Q: What does ML-HSE06 give for Br incorporated on the Se sublattice in Mg3CrSe4 (P-43m) (remark: further charges may be stable)?
A: The transition level above valence band (+1/0) is 1.5 eV.

Q: What does ML-HSE06 give for Mo incorporated on the Ga sublattice in GaAl2N3 (Cc) (remark: further charges may be stable)?
A: The transition level above valence band (+1/0) is 3.0 eV.

Task: estimate the ML-DD-RSH-CAM result for Co on Ga's site in InGa3P4 (P-43m) (remark: further charges may be stable).
Answer: transition level above valence band (+1/0) 0.0 eV

Task: estimate the ML-r²SCAN with HSE06 band edges result for Zr incorporated on the La sublattice in LaV2O6(IO3) (Pbcm) (remark: further charges may be stable).
Answer: transition level above valence band (+1/0) 2.9 eV

Q: What does ML-HSE06 give for interstitial P in zinc phosphate (P-62m) (remark: further charges may be stable)?
A: The transition level above valence band (+1/0) is 4.4 eV.

Q: What does ML-HSE06 give for interstitial O in Pb2BiVO6 (P21/c) (remark: further charges may be stable)?
A: The transition level above valence band (+1/0) is 0.6 eV.

Task: estimate the ML-DD-RSH-CAM result for C on O's site in MgSe2O5 (Pbcn) (remark: further charges may be stable).
Answer: transition level above valence band (+1/0) 3.1 eV

Task: estimate the ML-r²SCAN with HSE06 band edges result for Mg on Cu's site in Cu3NbSe2S2 (Cmm2) (remark: further charges may be stable).
Answer: transition level above valence band (+1/0) 1.6 eV

Q: What does ML-HSE06 give for F incorporated on the O sublattice in Ba2SrO3 (Immm) (remark: further charges may be stable)?
A: The transition level above valence band (+1/0) is 3.6 eV.

Q: What does ML-r²SCAN with HSE06 band edges give for O incorporated on the P sublattice in cadmium diphosphide (Pna2_1) (remark: further charges may be stable)?
A: The transition level above valence band (+1/0) is 1.0 eV.

Q: What does ML-HSE06 give for F incorporated on the O sublattice in aluminum phosphate (P3_121) (remark: further charges may be stable)?
A: The transition level above valence band (+1/0) is 4.5 eV.

Q: What does ML-r²SCAN with HSE06 band edges give for interstitial Zr in ZrSnO4 (I4_1/amd) (remark: further charges may be stable)?
A: The transition level above valence band (+1/0) is 3.9 eV.

Task: estimate the ML-DD-RSH-CAM result for Sn incorporated on the Ga sublattice in Tm3Ga5O12 (P6_322) (remark: further charges may be stable; 4f levels left out).
Answer: transition level above valence band (+1/0) 6.1 eV

Task: estimate the ML-r²SCAN with HSE06 band edges result for C incorporated on the O sublattice in beryllium oxide (P6_3mc) (remark: further charges may be stable).
Answer: transition level above valence band (+1/0) 2.9 eV

Task: estimate the ML-r²SCAN with HSE06 band edges result for interstitial O in scandium vanadate (P2_1/c) (remark: further charges may be stable).
Answer: transition level above valence band (+1/0) 1.4 eV

Q: What does ML-r²SCAN with HSE06 band edges give for S incorporated on the O sublattice in HfCrBWO8 (Pnma) (remark: further charges may be stable)?
A: The transition level above valence band (+1/0) is 1.3 eV.

Task: estimate the ML-HSE06 result for an As-site vacancy in Zn2Ge2AsN3 (C2) (remark: further charges may be stable).
Answer: transition level above valence band (+1/0) 1.0 eV

Task: estimate the ML-HSE06 result for an Ag interstitial defect in Ge(SeO3)2 (Pa-3) (remark: further charges may be stable).
Answer: transition level above valence band (+1/0) 4.0 eV

Q: What does ML-HSE06 give for Sn incorporated on the As sublattice in Sr2MgAs2 (Cmc2_1) (remark: further charges may be stable)?
A: The transition level above valence band (+1/0) is 0.2 eV.

Q: What does ML-HSE06 give for Zr incorporated on the Sc sublattice in Sc2SSe2 (Immm) (remark: further charges may be stable)?
A: The transition level above valence band (+1/0) is 1.6 eV.

Task: estimate the ML-r²SCAN+rVV10 with HSE06 band edges result for Ba incorporated on the K sublattice in K10NaMg2As4P (R-3m) (remark: further charges may be stable).
Answer: transition level above valence band (+1/0) 1.3 eV

Task: estimate the ML-HSE06 result for B incorporated on the S sublattice in GdSiS3 (P2_1/c) (remark: further charges may be stable).
Answer: transition level above valence band (+1/0) 1.2 eV

Q: What does ML-HSE06 give for a Cu interstitial defect in selenium (P3_121) (remark: further charges may be stable)?
A: The transition level above valence band (+1/0) is 1.0 eV.

Q: What does ML-HSE06 give for Se incorporated on the As sublattice in MgAs4 (P4_12_12) (remark: further charges may be stable)?
A: The transition level above valence band (+1/0) is 1.1 eV.

Task: estimate the ML-HSE06 result for F on O's site in BaSrZn2O2Se2 (P3m1) (remark: further charges may be stable).
Answer: transition level above valence band (+1/0) 3.1 eV

Task: estimate the ML-r²SCAN+rVV10 with HSE06 band edges result for a Hg-on-As antisite in KBaHgAs (F-43m) (remark: further charges may be stable).
Answer: transition level above valence band (+1/0) 0.4 eV

Q: What does ML-r²SCAN with HSE06 band edges give for F on S's site in Cu2CdSnSe3S (Cm) (remark: further charges may be stable)?
A: The transition level above valence band (+1/0) is 0.7 eV.

Q: What does ML-HSE06 give for interstitial Li in Gd2NbO5 (C2/m) (remark: further charges may be stable)?
A: The transition level above valence band (+1/0) is 1.7 eV.

Q: What does ML-HSE06 give for Al incorporated on the Zn sublattice in MgZn2S3 (Imm2) (remark: further charges may be stable)?
A: The transition level above valence band (+1/0) is 3.7 eV.

Task: estimate the ML-r²SCAN with HSE06 band edges result for Mg incorporated on the Al sublattice in Zn2InAl3Se8 (C2) (remark: further charges may be stable).
Answer: transition level above valence band (+1/0) 0.2 eV

Q: What does ML-r²SCAN with HSE06 band edges give for Ge vacancy in Mg2GeS4 (Pnma) (remark: further charges may be stable)?
A: The transition level above valence band (+1/0) is 1.7 eV.

Q: What does ML-DD-RSH-CAM give for a N-site vacancy in disodium cyanamide (I4/mmm) (remark: further charges may be stable)?
A: The transition level above valence band (+1/0) is 5.0 eV.